Estimated by a model fitted to DFT

formula	theory	work of separation [J/m²]
Fddd Ag2SeO4(001)/6H SiC(0001)B interface	ML-predicted r2SCAN+rVV10	3.66